Q: What does ML-r2SCAN shifted to the HSE06 gap give for O8 P2 Rb3 Y1 (P2$_{1}$)?
A: The refractive index extrapolated to infinite wavelength is 1.60.

Task: estimate the ML-r2SCAN+rVV10 shifted to the HSE06 gap result for C$_{18}$H$_{30}$S$_{24}$Zn$_{3}$ (C2).
Answer: refractive index extrapolated to infinite wavelength 2.0

Task: estimate the ML-r2SCAN+rVV10 shifted to the HSE06 gap result for C$_{6}$H$_{4}$N$_{3}$Cl (C2).
Answer: refractive index extrapolated to infinite wavelength 1.9

Q: What does ML-r2SCAN+rVV10 shifted to the HSE06 gap give for ordered RbBr$_{0.75}$Cl$_{0.25}$ (Cmmm)?
A: The refractive index extrapolated to infinite wavelength is 1.58.

Task: estimate the ML-r2SCAN+rVV10 shifted to the HSE06 gap result for Ag2 O6 P2 Rb2 (C2/m).
Answer: refractive index extrapolated to infinite wavelength 1.7

Q: What does ML-r2SCAN shifted to the HSE06 gap give for As1 F4 K1 O1 (P2$_{1}$/c)?
A: The refractive index extrapolated to infinite wavelength is 1.46.

Q: What does ML-r2SCAN+U+rVV10 shifted to the HSE06 gap give for Cs4Mo2Cl5O2F5 (P21)?
A: The refractive index extrapolated to infinite wavelength is 1.7.

Q: What does ML-r2SCAN+U shifted to the HSE06 gap give for As1 Ba3 O8 V1 (C2/m)?
A: The refractive index extrapolated to infinite wavelength is 1.8.

Task: estimate the ML-r2SCAN+rVV10 shifted to the HSE06 gap result for Ba1 K1 Se4 V1 (P2$_{1}$/m).
Answer: refractive index extrapolated to infinite wavelength 2.5

Task: estimate the ML-r2SCAN shifted to the HSE06 gap result for Np2O2S (P-3m1).
Answer: refractive index extrapolated to infinite wavelength 2.6

Task: estimate the ML-r2SCAN+rVV10 shifted to the HSE06 gap result for K2RuCl6 (potassium hexachlororuthenate(IV)) (C2/c).
Answer: refractive index extrapolated to infinite wavelength 2.0

Task: estimate the ML-r2SCAN shifted to the HSE06 gap result for Ag1 S1 Sb1 Sr1 Te2 (Cmcm).
Answer: refractive index extrapolated to infinite wavelength 3.8

Task: estimate the ML-r2SCAN shifted to the HSE06 gap result for Ge2 O13 Rb3 V3 (P-62m).
Answer: refractive index extrapolated to infinite wavelength 1.8

Q: What does ML-r2SCAN+rVV10 shifted to the HSE06 gap give for Ba5As2Se2 (Fmmm)?
A: The refractive index extrapolated to infinite wavelength is 2.5.

Task: estimate the ML-r2SCAN shifted to the HSE06 gap result for ordered SrSe$_{0.75}$S$_{0.25}$ (Pbcm).
Answer: refractive index extrapolated to infinite wavelength 2.2

Q: What does ML-r2SCAN+rVV10 shifted to the HSE06 gap give for H2 Np1 O6 V2 (C2/m)?
A: The refractive index extrapolated to infinite wavelength is 2.2.

Q: What does ML-r2SCAN+U shifted to the HSE06 gap give for MgVF6 (C2/m)?
A: The refractive index extrapolated to infinite wavelength is 1.52.

Q: What does ML-r2SCAN shifted to the HSE06 gap give for Ag1 Al1 Cd1 Te3 (Cc)?
A: The refractive index extrapolated to infinite wavelength is 2.7.

Task: estimate the ML-r2SCAN shifted to the HSE06 gap result for Na5 S12 Se1 Ti1 Y3 (R-3m).
Answer: refractive index extrapolated to infinite wavelength 2.5

Q: What does ML-r2SCAN+rVV10 shifted to the HSE06 gap give for K3VTe4 (I-43m)?
A: The refractive index extrapolated to infinite wavelength is 2.7.

Task: estimate the ML-r2SCAN+rVV10 shifted to the HSE06 gap result for Na2 Pd3 Te4 (Fmmm).
Answer: refractive index extrapolated to infinite wavelength 3.7

Q: What does ML-r2SCAN shifted to the HSE06 gap give for Bi1 O6 Ti1 V1 (P1)?
A: The refractive index extrapolated to infinite wavelength is 2.3.

Q: What does ML-r2SCAN+rVV10 shifted to the HSE06 gap give for ordered Ga$_{0.75}$Al$_{0.25}$Sb (P-43m)?
A: The refractive index extrapolated to infinite wavelength is 3.5.

Task: estimate the ML-r2SCAN shifted to the HSE06 gap result for ordered Cs$_{0.5}$Li$_{0.5}$GaAg$_{2}$S$_{3}$ (Pmn2$_{1}$).
Answer: refractive index extrapolated to infinite wavelength 2.3